Within ML-r2SCAN, LaZnSi3 (I4mm) is found to have a B$_{0}$ of 87 GPa.

Within ML-r2SCAN, the (11$\bar{2}$2) face of Ho-Zn-Pd compound HoZn$_{2}$Pd$_{2}$ (P31m, No. 157) is found to have a vacuum work function of 3.85 eV.

Within ML-HSE06 + spin-orbit coupling, the interface of GaAs$_{1-x}$P$_{x}$ (x = 0.375) with In$_{0.4375}$Al$_{0.4375}$Ga$_{0.125}$P, coherently strained to (001)-oriented GaAs (remark: this method failed a lab check) is found to have a valence band discontinuity ΔE$_{v}$ (positive if higher in GaAs$_{0.625}$P$_{0.375}$) of 0.61 eV.

Within ML-r2SCAN+rVV10, the (111) face of Al$_{2}$Li$_{2}$GeS$_{6}$ (Cc, No. 9) is found to have an E$_{surf}$ of 0.60 J/m2.

Sb$_{2}$TeSe$_{2}$(0001) (R3m) grown on Ba$_{5}$Sb$_{4}$(100) (Cmce) was studied in ML-r2SCAN+rVV10 (remark: this method failed a lab check), where its work of separation equals 0.50 J/m2.

Within ML-r2SCAN, the Ca-Cr-Zn compound Ca$_{2}$Cr$_{3}$Zn$_{5}$ (Ibam, No. 72) is found to have a formation energy of -0.08 eV/atom.

The (110) surface of Rb3BSb2 (Ibam) was studied in ML-r2SCAN+rVV10, where its E$_{surf}$ equals 0.24 J/m2.

the amorphous SiO$_{2}$/HfO$_{2}$ interface modified by an oxide layer of 50 at.% Al and 50 at.% Yb on a cation basis was studied in ML-r2SCAN (remark: a learned potential made the glass; this method failed a lab check; the HfO2 is largely crystalline), where its threshold-voltage change (ΔV$_{TH}$) equals -0.084 V.

Within ML-r2SCAN+rVV10 with HSE06 band edges, the AgCoO$_{2}$(0001) (P6$_{3}$/mmc)/GaAs(111)B (F$\bar{4}$3m) interface is found to have a valence band discontinuity ΔE$_{v}$ (positive if higher in AgCoO$_{2}$) of -1.09 eV.

Within ML-r2SCAN, the (11$\bar{2}$2) face of HfLaAsO$_{6}$ (P312, No. 149) is found to have a valence band maximum below the vacuum level of 6.73 eV.

Within ML-r2SCAN, the (100) face of aluminum oxide (Al$_{3}$O$_{4}$) (Fd$\bar{3}$m, No. 227) is found to have a vacuum work function of 3.32 eV.

glassy yttrium-tellurium-sulfur (41 at.% Y, 38 at.% Te and 21 at.% S) was studied in ML-r2SCAN+rVV10 (remark: a learned potential made the glass), where its Young's modulus equals 45.9 GPa.

thallium titanium chloride (TlTi$_{2}$Cl$_{6}$) (Fm$\bar{3}$m, No. 225) was studied in ML-HSE06, where its estimated band-gap energy equals 1.14 eV.

Ba24GaV7O40 (I-4m2) was studied in ML-HSE06, where its estimated band-gap energy equals 2.07 eV.

Within ML-r2SCAN, scandium indium nitride (Sc$_{6}$InN$_{5}$) (Pnc2, No. 30) is found to have a formation energy of -1.85 eV/atom.

The (10$\bar{1}$1) face of Ca-Pd-Zn compound Ca$_{2}$Pd$_{3}$Zn (R$\bar{3}$m, No. 166) was studied in ML-RPBE, where its E$_{surf}$ equals 0.86 J/m2.

Cs$_{2}$IF (P4/nmm, No. 129) was studied in ML-r2SCAN+rVV10, where its conduction-band effective mass equals 0.40 m_0.

barium gallate (Pnma, No. 62) was studied in ML-r2SCAN, where its m$_{h}$* equals 3.7 m_0.

Within ML-r2SCAN+U, FeV$_{4}$Mn$_{2}$NaO$_{9}$ (Cm, No. 8) (remark: without LO-TO splitting) is found to have a top zone-centre optical mode of 622 cm⁻¹.

The (10$\bar{1}$1) face of thulium scandium silver germanide (TmSc$_{3}$Ag$_{4}$Ge$_{4}$) (P$\bar{6}$2m, No. 189) was studied in ML-r2SCAN, where its vacuum work function equals 3.77 eV.

Br in Mo at 500 K was studied in ML-r2SCAN, where its free energy of solute segregation to grain boundaries equals -1.78 eV.

MoNi3 on β-Ga2O3(100) was studied in ML-r2SCAN with HSE06 band edges (remark: this method failed a lab check), where its electron Schottky barrier equals 0.47 eV.

TeCrF$_{7}$ (P2$_{1}$/c, No. 14) was studied in ML-HSE06, where its estimated band-gap energy equals 4.70 eV.

Within ML-r2SCAN, Nd$_{2}$O$_{4}$ (C2/m, No. 12) is found to have a formation energy of -3.12 eV/atom.